Estimated by a model fitted to DFT

Task: estimate the surrogate HSE06 hybrid DFT result for the vacancy–Li complex (Vac_C–Li_i) in beta-silicon carbide (remark: shallow levels aren't counted).
Answer: (2+/+) double donor level below the conduction band 1.04 eV

Task: estimate the ML-predicted HSE06 hybrid DFT result for the La–Be complex (La_Hf–Be_i) in monoclinic hafnium oxide (space group P21/c).
Answer: binding energy Eb (La_Hf⁻ + Be_i⁰ ⇌ (La_Hf-Be_i)⁻, energy released on pairing) 0.29 eV

Q: What does ML-estimated HSE06 hybrid DFT give for Be on Al's site next to S on O's site in alpha-Al2O3 (space group R-3c)?
A: The binding energy Eb (neutral defects, energy released on pairing) is 1.91 eV.